{"formula": "K4DyIn2Cl13", "sg": "P-1", "case": "(0 0 1)-oriented surface", "xc": "ML-RPBE", "E_ads(O) from RPBE [eV]": 2.81}
{"formula": "Ag2SnSe3", "sg": "Imm2", "case": "(101) surface", "xc": "ML-DFT-r2SCAN", "r2SCAN-calculated adsorption energy E_ads for CH3 [eV]": 0.59}
{"formula": "Zr4AlN2", "sg": "Cmcm", "case": "(1 3 0)-oriented surface", "xc": "ML-RPBE", "E_ads(H) from RPBE [eV]": -1.19}
{"formula": "Bi2Sn3Se6", "sg": "R-3m", "case": "(0001)-oriented surface", "xc": "ML-RPBE", "E_ads(H) from RPBE [eV]": 1.15}
{"formula": "LaHgPt", "sg": "P63mc", "case": "(10-12)-oriented surface", "xc": "ML-RPBE", "E_ads of CO (RPBE) [eV]": -0.83}
{"formula": "RbTi4TaO2N4", "sg": "P63/mmc", "case": "(0001)-oriented surface", "xc": "an ML model of the study of adsorption in HSE06+D4 (starting from r²SCAN's structures)", "energy change on hydrogen adsorption using the HSE06 hybrid functional with Grimme's D4 dispersion [eV]": -0.08}
{"formula": "As2AuC2Cl", "sg": "Ama2", "case": "(0 1 2)-oriented surface", "xc": "ML-RPBE", "E_ads(N) from RPBE [eV]": 1.62}
{"formula": "Cs5Ca8InBi4Te6", "sg": "R3m", "case": "(21-31) surface", "xc": "ML-RPBE", "E_ads(H) from RPBE [eV]": 0.10}
{"formula": "AgGaSnSiP4", "sg": "I-4", "case": "(1 0 2)-oriented surface", "xc": "ML-RPBE", "E_ads(O) from RPBE [eV]": -0.08}
{"formula": "V2TlC", "sg": "P63/mmc", "case": "(0001)-oriented surface", "xc": "ML-RPBE", "E_ads(N) from RPBE [eV]": -2.09}
{"formula": "CaHgPb", "sg": "P63/mmc", "case": "(10-12)-oriented surface", "xc": "an ML model of the study of adsorption in HSE06+D4 (starting from r²SCAN's structures)", "energy of adsorption of OH from the D4-corrected HSE06 hybrid functional [eV]": -1.24}
{"formula": "PrNiAu", "sg": "C2/m", "case": "(1 0 0)-oriented surface", "xc": "ML-DFT-r2SCAN", "r2SCAN-calculated adsorption energy E_ads for CO [eV]": -1.51}
{"formula": "Pt2ZnAl2", "sg": "P63/mmc", "case": "(10-10)-oriented surface", "xc": "ML-DFT-r2SCAN", "r²SCAN adsorption energy of F [eV]": -1.80}
{"formula": "Mo", "sg": "P63/mmc", "case": "(0001)-oriented surface", "xc": "ML-RPBE", "E_ads(H) from RPBE [eV]": -0.58}
{"formula": "Ag2BeSiTeSe3", "sg": "Cm", "case": "(010) surface", "xc": "ML-DFT-r2SCAN", "r2SCAN-calculated adsorption energy E_ads for OH [eV]": -0.24}
{"formula": "Zn3GeO4", "sg": "I-42m", "case": "(112) surface", "xc": "ML-RPBE", "E_ads of CO (RPBE) [eV]": -0.29}